Estimates, from a fitted model

Table. ML-estimated highest Γ-point phonon frequency [THz].
Fe5Se4 7.76
BaScTiBiO6 23.1
BaErTaO5 25.0
CaSn0.64Pt0.36O3 21.3
CaReH9 62.6
Yb2MnNiO6 19.0
Ba8Sr3H2O12 28.7
SCl4 (sulfur tetrachloride) 16.0